Surrogate-model predictions

ML-estimated HSE06 run on MgO (Fm-3m), Ti substituting for Mg beside La at a Mg site finished: stabilization energy of the pair in La_Mg(+1) + Ti_Mg(0) → La_Mg–Ti_Mg(+1) = 0.23 eV
surrogate HSE06 run on crystalline InGaZnO4, with Ga and Zn ordered in rows, 1NN complex of one As atom in place of a host O atom with the Be_Ga substitutional defect finished: energy lowering upon pairing, As_O(-1) + Be_Ga(-1) → As_O–Be_Ga(-2) = -0.18 eV
estimated HSE06 run on α-quartz SiO2, F at a site normally held by O as a nearest neighbour of one Fe atom in place of a host Si atom finished: pair binding energy (F_O(-1) + Fe_Si(-1) → F_O–Fe_Si(-2)) = -0.28 eV
ML-estimated HSE06 run on 4H-SiC (P63mc), Zn-on-Si substitution directly beside the O-on-Si substitution finished: energy gain upon O_Si(+2) + Zn_Si(-1) → O_Si–Zn_Si(+1) = 1.6 eV
estimated HSE06 run on α-Al2O3, interstitial Mn beside La in place of one Al atom finished: energy lowering upon pairing, La_Al(0) + Mn_i(-1) → La_Al–Mn_i(-1) = 0.48 eV
surrogate HSE06 run on β-Ga2O3, extra, interstitial F atom beside In on the Ga site finished: binding energy (positive if they attract) (In_Ga(0) + F_i(0) → In_Ga–F_i(0)) = 0.13 eV
surrogate HSE06 run on wurtzite BeO, La-on-Be substitution and Ba on the Be sublattice on neighbouring sites finished: binding energy in the neutral charge state = 0.79 eV
ML-HSE06 run on rutile GeO2 (P42/mnm), nitrogen atom occupying an oxygen site paired with a chlorine atom at an interstitial site finished: energy lowering upon pairing, N_O(-1) + Cl_i(+1) → N_O–Cl_i(0) = 1.5 eV